Calculated results with some random noise added

| compound | symmetry | case | theory | remark | result |
|---|---|---|---|---|---|
| alpha-Al2O3 | R-3c | Mg_Al-Ti_Al complex | approximate HSE06 | - | association energy for Mg_Al(-1) + Ti_Al(0) → Mg_Al–Ti_Al(-1) -0.03 eV |
| monoclinic HfO2 | P21/c | C on O's site next to Nb on Hf's site | approximate HSE06 | - | binding energy of the pair in charge state -3 -0.24 eV |
| Hf0.5Zr0.5O2 in hafnia's polar orthorhombic form, with Hf and Zr in alternate (001) planes | - | carbon on the oxygen site paired with carbon on the oxygen site | approximate HSE06 | a level of C_O–C_O may be missing | energy gain upon C_O(-2) + C_O(0) → C_O–C_O(-2) 3.15 eV |
| wurtzite GaN | P63mc | C_N-V_N complex | approximate HSE06 | - | binding energy (positive if they attract) (C_N(-1) + v_N(+1) → C_N–v_N(0)) 0.58 eV |
| monoclinic ZrO2 | P21/c | single Ti atom replacing Zr with one Mg atom in place of a host Zr atom as its nearest neighbour | approximate HSE06 | - | binding energy associated with Mg_Zr(-2) + Ti_Zr(0) → Mg_Zr–Ti_Zr(-2) -0.06 eV |
| h-BN | P63/mmc | C_N-C_N complex | approximate HSE06 | - | fixed-charge binding energy for C_N(0) + C_N(+1) → C_N–C_N(+1) 0.15 eV |
| alpha-quartz SiO2 | - | substitutional P on the Si sublattice beside N on the O site | approximate HSE06 | the host may rearrange around N_O–P_Si(-2) | binding energy of the -2 complex -0.02 eV |
| SiGe, ordered as zinc blende (the real alloy is random) | - | As_Si-P_Si complex | approximate HSE06 | As_Si–P_Si(+1) can rearrange into a lower defect; As_Si–P_Si can rearrange into a lower defect; P_Si(+1) can rearrange into a lower defect | binding energy, neutral complex from neutral partners -0.09 eV |
| MgO | Fm-3m | aluminum atom occupying a magnesium site paired with gallium substituting for magnesium | approximate HSE06 | - | energy lowering upon pairing, Al_Mg(+1) + Ga_Mg(+1) → Al_Mg–Ga_Mg(+2) -0.58 eV |
| InGaZnO4 | P2/m | Si on Ga's site next to a vacancy of Zn, an ordered alloy | approximate HSE06 | - | binding energy of the -1 complex 0.65 eV |
| diamond cubic Si | Fd-3m | Si vacancy beside a Ga atom occupying a Si site | approximate HSE06 | - | binding energy with the Fermi level at mid-gap 1.06 eV |
| zircon-type ZrSiO4 | - | nearest-neighbor pair of substitutional La on the Zr sublattice and Al in place of one Si atom | approximate HSE06 | - | binding energy for all-neutral constituents -0.14 eV |
| 4H-SiC | P63mc | B_Si-V_C pair | approximate HSE06 | - | binding energy at E_F = the conduction band's bottom 0.09 eV |
| rhombohedral LaAlO3 | R-3c | empty La lattice site next to Ca substituting for La | approximate HSE06 | the host may rearrange around Ca_La–v_La(+1); a lower state of Ca_La–v_La(+1) may be missing | complex binding energy for total charge +1 1.23 eV |